Machine-learning estimates, not calculations

[surrogate HSE06] 4H-SiC, nearest-neighbour configuration of Se substituting for Si and a vacancy on the C sublattice: binding energy of the complex formed via Se_Si(0) + v_C(-1) → Se_Si–v_C(-1) = 3.73 eV